Q: What does ML-HSE06 give for Y3MnAlS7 (P63, no. 173)?
A: The electronic permittivity is 6.22.

Task: estimate the ML-HSE06 result for CsN3 (I4/mcm).
Answer: electronic permittivity 2.47

Task: estimate the ML-r²SCAN result for (BrO2)8Ag(BiF6)7F6 (Cmmm).
Answer: electronic permittivity by r2SCAN 2.72

Task: estimate the ML-r²SCAN result for AgCu2TaS4 (I-42m, no. 121).
Answer: electronic permittivity by r2SCAN 7.07

Q: What does ML-HSE06 give for SrCuTeF (P4/nmm, no. 129)?
A: The electronic permittivity is 5.59.

Q: What does ML-HSE06 give for praseodymium oxide bromide (PrOBr) (P4/nmm, no. 129)?
A: The electronic permittivity is 4.09.

Task: estimate the ML-HSE06 result for Rb2YReN4 (Pc, no. 7).
Answer: electronic permittivity 4.16

Task: estimate the ML-r²SCAN result for NaBWO5 (C2/c).
Answer: electronic permittivity by r2SCAN 4.22

Task: estimate the ML-HSE06 result for Ca8Ge7MoO24 (P-1, no. 2).
Answer: electronic permittivity 4.05

Task: estimate the ML-HSE06 result for monocalcium silicate (CaSiO3) (Pm-3m, no. 221).
Answer: electronic permittivity 3.43

Task: estimate the ML-r²SCAN result for Ca3WO6 (C2/m).
Answer: electronic permittivity 3.97

Task: estimate the ML-r²SCAN result for Zr2PON (P3m1, no. 156).
Answer: electronic permittivity by r2SCAN 11.3

Q: What does ML-r²SCAN give for MnSnF6 (P31, no. 144)?
A: The electronic permittivity is 2.29.

Q: What does ML-HSE06 give for bismuth sulphide (Bi2S3) (R-3m, no. 166)?
A: The electronic permittivity is 11.3.

Task: estimate the ML-r2SCAN+U and PBEsol+U result for Mn2Ti3SnO12 (C2/m, no. 12).
Answer: electronic permittivity 7.94

Task: estimate the ML-r2SCAN+U and HSE06 result for NaMn2VBr3F4 (Pnma, no. 62).
Answer: electronic permittivity 2.83

Task: estimate the ML-r2SCAN and r2SCAN+rVV10 result for ZnNiP2S6 (P2/m, no. 10).
Answer: electronic permittivity 6.52

Q: What does ML-r2SCANh give for InZrNbO6 (Pna21, no. 33)?
A: The electronic permittivity is 4.67.

Task: estimate the ML-r²SCAN result for TlYO3 (P-3c1).
Answer: electronic permittivity 5.01

Q: What does ML-r²SCAN give for SrNd2Se4 (I-42d, no. 122)?
A: The electronic permittivity by r2SCAN is 7.62.

Q: What does ML-HSE06 give for Bi12GeO20 (I23)?
A: The electronic permittivity is 5.33.

Task: estimate the ML-HSE06 result for α-calcium difluoride.
Answer: electronic permittivity 2.15

Task: estimate the ML-HSE06 result for ferrous chromite (FeCr2O4) (Fd-3m, no. 227).
Answer: electronic permittivity 4.86

Q: What does ML-r²SCAN give for Sr3Ni3Te2O12 (P21/m, no. 11)?
A: The electronic permittivity by r2SCAN is 4.04.